platinum(110) (Fm-3m) on a scandium trialuminide (100) (Pm-3m) substrate by ML-r2SCAN+rVV10 (remark: this method failed a lab check) => interfacial work of separation 5.28 J m⁻²
sodium chloride (110) (Fm-3m) on a copper zinc germanium selenide (001) (I-42m) substrate by ML-r2SCAN+rVV10 (remark: this method failed a lab check) => interfacial work of separation 0.39 J m⁻²
YGe3(001) (Cmcm) on a RbTmO2(10-14) (R-3m) substrate, coincidence cell 2 by ML-r2SCAN+rVV10 (remark: this method failed a lab check) => interfacial work of separation 0.89 J m⁻²
silicon carbide (100) (F-43m) on a titanium nitride (100) (Fm-3m) substrate by ML-r2SCAN+rVV10 (remark: this method failed a lab check) => interfacial work of separation 3.21 J m⁻²
tantalum tetratelluride (100) (P4/mcc) on a tantalum pentoxide (100) (C2/c) substrate, coincidence cell 2 by ML-r2SCAN+rVV10 (remark: this method failed a lab check) => interfacial work of separation 0.30 J m⁻²
Pm-3m BaMoO3(100) on P4/mmm Ba2Nb5O9(001) by ML-r2SCAN+rVV10 (remark: this method failed a lab check) => interfacial work of separation 3.18 J m⁻²
tin dioxide (100) (P42/mnm) on a magnesium oxide (100) (Fm-3m) substrate by ML-r2SCAN+rVV10 (remark: this method failed a lab check) => interfacial work of separation 1.10 J m⁻²
rubidium iodide (110) (Fm-3m) on a ScAlN2(110) (Pmc21) [wurtzite (10-10)] substrate by ML-r2SCAN+rVV10 (remark: this method failed a lab check) => interfacial work of separation 0.56 J m⁻²
F-43m AlP(100) on P21/m Bi2In4S9(100) by ML-r2SCAN+rVV10 (remark: this method failed a lab check) => interfacial work of separation 1.14 J m⁻²
CuAu(110) (P4/mmm) on a copper gallium sulfide (101) (I-42d) substrate by ML-r2SCAN+rVV10 (remark: this method failed a lab check) => interfacial work of separation 1.29 J m⁻²
Cr3C(010) (Pnma) on a magnesium antimonate (100) (P42/mnm) substrate by ML-r2SCAN+rVV10 (remark: this method failed a lab check) => interfacial work of separation 4.39 J m⁻²
silver aluminate (10-10) (P63/mmc) on a tin dioxide (100) (P42/mnm) substrate, coincidence cell 3 by ML-r2SCAN+rVV10 (remark: this method failed a lab check) => interfacial work of separation 0.83 J m⁻²
palladium diantimonide (100) (Pa-3) on a ditungsten carbide (010) (Pbcn) substrate by ML-r2SCAN+rVV10 (remark: this method failed a lab check) => interfacial work of separation 2.76 J m⁻²
indium antimonide (110) (F-43m) on a Ca4Sb2O(001) (I4/mmm) substrate by ML-r2SCAN+rVV10 (remark: this method failed a lab check) => interfacial work of separation 0.46 J m⁻²
disilicon dinitride oxide (110) (Cmc21) on a Cu2ZnSiTe4(001) (I-42m) substrate by ML-r2SCAN+rVV10 (remark: this method failed a lab check) => interfacial work of separation 0.95 J m⁻²
dimolybdenum nitride (001) (I41/amd) on a gallium arsenide (110) (F-43m) substrate by ML-r2SCAN+rVV10 (remark: this method failed a lab check) => interfacial work of separation 1.83 J m⁻²